compound & symmetry & functional & localized surface plasmon resonance quality factor −ε$_{1}$/ε$_{2}$ at 633 nm \\
\hline
PdAuZn$_{4}$ & C2/m & ML-DFT-r2SCAN & 1.24 \\